Task: estimate the ML-r²SCAN result for a film of ZrW2 on 6H-SiC(0001).
Answer: interface energy 0.50 J/m²

Task: estimate the ML-r²SCAN result for Ge6N11Y3 (10-1) [C2/c].
Answer: ionization energy 4.93 eV

Task: estimate the ML-HSE06 on a learned potential's paths result for La_i migration in La2S2Se [Immm] (ion charge: 3, path: the easiest).
Answer: migration barrier 1.34 eV

Task: estimate the ML-r²SCAN on a learned potential's paths result for O migration by the vacancy mechanism in Ca6Ga2O [Fm-3m] (path: the easiest).
Answer: migration barrier 2.87 eV

Task: estimate the ML-r²SCAN with HSE06 band edges result for a film of TiSe on 6H-SiC(000-1) (remark: this method failed a lab check).
Answer: electron barrier 1.24 eV

Task: estimate the ML-HSE06 result for rubidium cobalt vanadium selenide (Rb2CoVSe4) [R3m].
Answer: predicted band gap 1.59 eV

Q: What does ML-r²SCAN give for thulium aluminum telluride (Tm2AlTe) [Cmcm]?
A: The shear modulus is 40.6 GPa.

Task: estimate the ML-r²SCAN+rVV10 with HSE06 band edges result for a niobium-on-tungsten substitution in tungsten molybdenum selenide (W2MoSe6) [P-6m2] (growth conditions giving the lowest defect formation energy) (remark: further charges may be stable).
Answer: formation energy with Fermi level in mid gap -0.39 eV

Task: estimate the ML-r²SCAN+rVV10 result for CsSbSe3 [Immm].
Answer: mean electron effective mass 0.55 m_e

Task: estimate the ML-HSE06 result for indium tantalate (010) [C2/m] (from the bulk band edges).
Answer: ionization energy 7.82 eV

Task: estimate the ML-r²SCAN result for a (150)-oriented surface of calcium platinum silicide (CaPtSi2) [Cmcm].
Answer: work function 3.90 eV

Task: estimate the ML-r²SCAN+rVV10 result for the YGe3(010)/Bi2O2Se(112) interface (remark: this method failed a lab check).
Answer: work of separation 2.16 J/m²

Task: estimate the ML-r²SCAN+rVV10 result for the (100) surface of PrAg2Sn2 [I4/mmm].
Answer: work function 4.16 eV

Q: What does ML-r²SCAN with HSE06's shift give for titanium lanthanum oxide glass (Ti0.89La0.11O1.945) (remark: a learned potential made the glass; this method failed a lab check)?
A: The predicted Tauc gap is 4.07 eV.

Q: What does ML-r²SCAN with HSE06's shift give for Se-Ge-In glass (40 at.% Ge and 3 at.% In, balance Se) (remark: a learned potential made the glass; this method failed a lab check)?
A: The predicted Tauc gap is 1.18 eV.

Task: estimate the ML-r²SCAN with hybrid band edges result for amorphous Ge0.8Mg0.2O1.8 on InGaP2 (remark: a learned potential made the glass; this method failed a lab check).
Answer: electron barrier 0.87 eV